A fitted model's guesses for real and hypothetical materials:

Calculations on BeBa2SeS2 (Imm2) with ML-r2SCAN+rVV10 yield a shear modulus of 26 GPa.